Surrogate-model predictions

Compound	Symmetry	System	Functional	Result
ZrSiO4	I41/amd	aluminum–antimony defect pair (Al_Zr–Sb_Si)	ML-HSE06	binding energy of the complex (positive means attraction) for Al_Zr (q = 0) + Sb_Si (q = +1) → (Al_Zr–Sb_Si) (q = +1) 0.38 eV
4H-SiC	-	bismuth–phosphorus defect pair (Bi_C–P_Si)	estimated HSE06	binding energy of the complex (positive means attraction) for neutral pair from neutral constituents 1.94 eV
wurtzite AlN	P63mc	Ag on Al's site next to Ge on Al's site	ML-HSE06	binding energy of the complex (positive means attraction) for Ag_Al (q = -2) + Ge_Al (q = -1) → (Ag_Al–Ge_Al) (q = -3) -0.43 eV
monoclinic ZrO2	P21/c	tantalum–zinc defect pair (Ta_Zr–Zn_Zr)	surrogate HSE06	binding energy of the complex (positive means attraction) for Ta_Zr (q = +1) + Zn_Zr (q = -1) → (Ta_Zr–Zn_Zr) (q = 0) 0.39 eV